Machine-learning estimates, not calculations

{"compound": "ordered Hf0.5Zr0.5O2", "space_group": "Pc", "system": "zinc–magnesium complex (Zn_Zr–Mg_Hf), ordered alloy", "method": "surrogate HSE06", "remark": "shallow levels aren't counted", "ε(-/2-) − E_v [eV]": 1.38}
{"compound": "hexagonal lanthana", "system": "zirconium–sulfur complex (Zr_La–S_O)", "method": "estimated HSE06", "remark": "shallow levels aren't counted", "ε(+/-) − E_v [eV]": 4.72}
{"compound": "molybdenite (molybdenum disulphide)", "space_group": "P63/mmc", "system": "germanium–iron complex (Ge_Mo–Fe_Mo)", "method": "ML-predicted HSE06", "remark": "shallow levels aren't counted", "ε(-/2-) − E_v [eV]": 0.85}
{"compound": "alpha-aluminum oxide", "space_group": "R-3c", "system": "iodine–calcium complex (I_O–Ca_Al)", "method": "ML-HSE06", "remark": "shallow levels aren't counted", "ε(4+/3+) − E_v [eV]": 0.49}
{"compound": "cubic diamond (carbon)", "system": "copper–carbon complex (Cu_i–C_i)", "method": "ML-predicted HSE06", "remark": "shallow levels aren't counted", "ε(0/-) − E_v [eV]": 3.49}
{"compound": "zinc-blende gallium(III) arsenide", "space_group": "F-43m", "system": "tantalum–gallium complex (Ta_Ga–Ga_As)", "method": "ML-predicted HSE06", "remark": "shallow levels aren't counted", "ε(0/-) − E_v [eV]": 1.21}
{"compound": "zircon-type ZrSiO4", "system": "hydrogen–gallium complex (H_i–Ga_Si)", "method": "estimated HSE06", "remark": "shallow levels aren't counted", "ε(0/2-) − E_v [eV]": 5.19}
{"compound": "argutite (germania)", "system": "tantalum–sulfur complex (Ta_Ge–S_O)", "method": "ML-HSE06", "remark": "shallow levels aren't counted", "ε(5+/3+) − E_v [eV]": 0.29}